To the reader: each result here is what a machine-learned model estimates the named functional would give, not a calculation or measurement. Some random noise has been added.

System: the Cu(001)/CaF₂(111) stack with an amount of O equivalent to 0.83 ML between the layers (remark: this method failed a lab check: a work of adhesion's change between two substrates); functional: ML-r2SCAN+rVV10; separation energy per unit area (after relaxation, impurity kept on the side that minimizes the energy): 0.4 J m-2.
ML-r2SCAN+rVV10 | the CuAu(101)/Zr-terminated ZrB₂(0001) interface with F at 9.0 atoms per nm² (remark: this method has passed no lab check, and failed one on pairs that react) | work of separation (relaxed, with the impurity staying on whichever surface gives the lower energy) | 0.63 J m-2
The ML-HSE06 number for the E<sub>bind</sub> for neutral defects (positive means attraction) of interstitial Al next to interstitial Mo in diamond cubic Si (Fd-3m) is about 0.9 eV.
Applied to the Pd(001)/CaO(001) stack with P at an areal density of 7.0 nm^-2 between the layers (remark: this method failed a lab check: a work of adhesion's change between two substrates), ML-r2SCAN+rVV10 gives the work of adhesion (energy per area to part the interface into relaxed surfaces, leaving the impurity where the energy is lower) as 0.8 J m-2.
Estimated dopant segregation energy (positive if the dopant prefers the semiconductor interior to every interface site) for the Au interstitial sitting between the amorphous Y₂O₃ film and the Si(100) surface (remark: an idealized interface; a learned potential made the glass) (ML-r²SCAN): -1.1 eV.
Estimated binding energy for one Ge atom in place of a host W atom in the first coordination shell of a single Cl adatom in monolayer WSe₂ (remark: all defects neutral) (ML-HSE06): 1.0 eV.
In ML-HSE06, the binding energy (neutral pair from neutral constituents, > 0 is attractive) associated with the V_{N}-La_{B} complex in h-BN (#194) is about 3.47 eV.
For the CoAl(110)/baddeleyite-type ZrO₂(1̄11) junction incorporating C at an areal density of 3.8 nm^-2 (remark: this method failed a lab check: a work of adhesion's change between two substrates), the ML-r2SCAN+rVV10 work of separation (relaxed, with the impurity staying on whichever surface gives the lower energy) is 1.34 J m-2.
The ML-r2SCAN+rVV10 prediction for the separation energy per unit area (after relaxation, impurity kept on the side that minimizes the energy) of a layer of TiN(001) on a substrate of Mo₅Si₃(101) with 1.3e15 B atoms per square centimetre sandwiched between them (remark: this method has passed no lab check, and failed one on pairs that react) is 1.91 J m-2.
For substitutional Ga on the Si site at the plane of contact between NbAu₂ and Si(111) (remark: an idealized interface), the interfacial segregation energy (energy at the preferred interface site, taking the semiconductor interior as zero) at the ML-r²SCAN level of theory is -1.0 eV.
For reference, the ML-r²SCAN segregation energy per dopant atom for W at an interstitial site at the plane of contact between Mo₃Ge (A15) and Ge(111) (remark: an idealized interface) is -3.0 eV.
Within ML-r2SCAN+rVV10, the relaxed interfacial work of separation for NiAl(110) on Si-terminated CoSi(111) with Cl at a coverage of 0.18 ML where the two meet (remark: this method has passed no lab check, and failed one on pairs that react) comes to 1.3 J m-2.
Here the pairing energy (positive = bound) for neutral defects for a nearest-neighbor V_As–H_As pair in B3 AlAs is given by ML-HSE06 as about 2.1 eV.
Property: relaxed work of separation (impurity left on the energetically preferred surface); system: the Tl(0001)/BaWO₄(001) stack with Cl at 1 monolayer coverage between the layers (remark: not checked against measurements); ML-r²SCAN value: 0.09 J m-2.
The ML-HSE06 result for the complex binding energy (neutral pair from neutral constituents, isolated defects minus complex) of a pair made of Te on the O site and N on the O site (Te_{O}–N_{O}) in α-quartz GeO₂ (P3₁21, trigonal) is 1.1 eV.
